ML estimates for real and hypothetical materials

RbTmO2 in R-3m, Mg on Tm's site / ML-DD-RSH-CAM (remark: further charges may be stable; 4f levels left out) / acceptor ionization energy (0/−1): 2.10 eV
CsTmS2 in R-3m, N on S's site / ML-r2SCAN+rVV10 with HSE06 band edges (remark: further charges may be stable; 4f levels left out) / acceptor ionization energy (0/−1): 0.91 eV
(NF3)(CF4) in Cm, carbon monovacancy / ML-r2SCAN+rVV10 with HSE06 band edges (remark: further charges may be stable) / acceptor ionization energy (0/−1): 4.73 eV
GeS2 in I41/acd, aluminum replacing germanium / ML-HSE (remark: further charges may be stable) / acceptor ionization energy (0/−1): 0.67 eV
CaAgSb in Pnma, Sr on Sb's site / ML-HSE (remark: further charges may be stable) / acceptor ionization energy (0/−1): 0.06 eV
Mo3Te2S4 in P-6m2, sulfur monovacancy / ML-r2SCAN+rVV10 with HSE06 band edges (remark: further charges may be stable) / acceptor ionization energy (0/−1): 0.54 eV
MgCN2 in P63/mmc, oxygen replacing nitrogen / ML-r2SCAN with HSE06 band edges (remark: further charges may be stable) / acceptor ionization energy (0/−1): 3.28 eV
SiSe2 in P21/c, antisite selenium on the silicon sublattice / ML-HSE (remark: further charges may be stable) / acceptor ionization energy (0/−1): 2.05 eV
CsGaP2 in P21/c, Mg on Ga's site / ML-r2SCAN+rVV10 with HSE06 band edges (remark: further charges may be stable) / acceptor ionization energy (0/−1): 0.41 eV
CuGa2AsTe2 in I-4m2, nitrogen replacing tellurium / ML-DD-RSH-CAM (remark: further charges may be stable) / acceptor ionization energy (0/−1): 0.02 eV
CaZrSi2O7 in C2, lithium replacing calcium / ML-DD-RSH-CAM (remark: further charges may be stable) / acceptor ionization energy (0/−1): 2.38 eV
Al10C3N6 in R3m, antisite nitrogen on the carbon sublattice / ML-r2SCAN with HSE06 band edges (remark: further charges may be stable) / acceptor ionization energy (0/−1): 1.85 eV
MgGa3Br8Cl3 in R3m, cobalt replacing gallium / ML-r2SCAN+rVV10 with HSE06 band edges (remark: further charges may be stable) / acceptor ionization energy (0/−1): 1.86 eV
Cs5NbO4F2 in P21/c, antisite fluorine on the oxygen sublattice / ML-r2SCAN with HSE06 band edges (remark: further charges may be stable) / acceptor ionization energy (0/−1): 4.60 eV
Sr2SiSe4 in Ama2, antisite selenium on the silicon sublattice / ML-DD-RSH-CAM (remark: further charges may be stable) / acceptor ionization energy (0/−1): 2.29 eV
ZnGa4As4S in R3m, oxygen replacing arsenic / ML-r2SCAN with HSE06 band edges (remark: further charges may be stable) / acceptor ionization energy (0/−1): 1.14 eV
ScF3 in Pm-3m, cobalt replacing scandium / ML-r2SCAN with HSE06 band edges (remark: further charges may be stable) / acceptor ionization energy (0/−1): 4.65 eV
CuVO3 in R-3, interstitial H / ML-r2SCAN with HSE06 band edges (remark: further charges may be stable) / acceptor ionization energy (0/−1): 1.37 eV
nordenskiöldine (CaSn(BO3)2), lithium replacing calcium / ML-DD-RSH-CAM (remark: further charges may be stable) / acceptor ionization energy (0/−1): 2.45 eV
BeWN2 in P63/mmc, tellurium replacing nitrogen / ML-r2SCAN with HSE06 band edges (remark: further charges may be stable) / acceptor ionization energy (0/−1): 1.93 eV
Ca(SCN)2 in C2/c, magnesium replacing nitrogen / ML-r2SCAN with HSE06 band edges (remark: further charges may be stable) / acceptor ionization energy (0/−1): 3.06 eV
B6As in R-3m, carbon replacing arsenic / ML-r2SCAN with HSE06 band edges (remark: further charges may be stable) / acceptor ionization energy (0/−1): 0.43 eV
MoSeO in P-3m1, selenium monovacancy / ML-HSE (remark: further charges may be stable) / acceptor ionization energy (0/−1): 0.90 eV
Ca4TiN4 in P-1, lithium replacing calcium / ML-r2SCAN with HSE06 band edges (remark: further charges may be stable) / acceptor ionization energy (0/−1): 0.47 eV